These calculated values have been blurred a little, so none is exact

Q: What does approximate HSE06 give for the V_O-V_Zn complex in wurtzite ZnO (P63mc) (remark: at or just beyond a band edge in HSE06)?
A: The transition level above valence band (0/-2) is 2.42 eV.

Task: estimate the approximate HSE06 result for Al occupying one Zn site immediately neighbouring a vacancy left by a missing Se atom in zinc-blende ZnSe (F-43m) (remark: the host may rearrange around Al_Zn–v_Se(-1)).
Answer: energy of the +1/-1 transition above the valence band top 1.9 eV

Q: What does approximate HSE06 give for Be on Ga's site next to N on O's site in beta-Ga2O3 (remark: Be_Ga–N_O(+2) has rearranged away from the named sites; the host may rearrange around Be_Ga–N_O(+2); Be_Ga–N_O(+1) is lower with its parts further apart)?
A: The +2/+1 level relative to the VBM is 1.46 eV.

Task: estimate the approximate HSE06 result for a complex of substitutional fluorine on the oxygen sublattice and lithium replacing a zinc atom in crystalline InGaZnO4, with Ga and Zn ordered in rows.
Answer: +2/+1 ionization level above the VBM 0.26 eV

Task: estimate the approximate HSE06 result for La substituting for Hf immediately neighbouring Ta occupying one Hf site in o-HfO2 (Pca21).
Answer: transition level above valence band (0/-1) 5.17 eV

Task: estimate the approximate HSE06 result for Mg at a Si site in α-quartz SiO2 (P3221) (remark: the host may rearrange around Mg_Si(+1); a lower state of Mg_Si(+1) may be missing; the host may rearrange around Mg_Si(0)).
Answer: position of the +1/0 level above the VBM 1.18 eV

Task: estimate the approximate HSE06 result for the 1NN complex of B on the Ga sublattice with C at a site normally held by N in wurtzite GaN (P63mc).
Answer: transition level above valence band (0/-1) 0.9 eV

Task: estimate the approximate HSE06 result for In on Si's site next to interstitial O in c-Si.
Answer: +1/0 level relative to the VBM -0.24 eV